Surrogate-model predictions

α-V2C(111) on orthorhombic Ag3Sn(001); ML-predicted r2SCAN+rVV10; interfacial work of separation: 2.77 J/m2
Cmc21 Si2N2O(110) on Fm-3m ScN(100); ML-predicted r2SCAN+rVV10; interfacial work of separation: 1.75 J/m2
tetragonal NbPd3(001) on monoclinic As2Te3(100); ML-predicted r2SCAN+rVV10 (remark: this method failed a lab check: work of separation); interfacial work of separation: 2.95 J/m2
fcc Rh(111) on monoclinic TiO(001); ML-predicted r2SCAN+rVV10; interfacial work of separation: 3.71 J/m2
orthorhombic Ca2Sn(100) on rock-salt HoN(100); ML-predicted r2SCAN+rVV10; interfacial work of separation: 0.95 J/m2
Cu(001)/rock salt-structured TaC(110); ML-predicted r2SCAN+rVV10 (remark: this method has passed no lab check, and failed one on pairs that react); interfacial work of separation: 3.67 J/m2
Pm-3m YbIn(111) on Pnma CaSc2O4(001); ML-predicted r2SCAN+rVV10 (remark: this method failed a lab check: work of separation); interfacial work of separation: 1.29 J/m2
tetragonal TiSb2(112) on cubic LaRu2(111); ML-predicted r2SCAN+rVV10; interfacial work of separation: 2.82 J/m2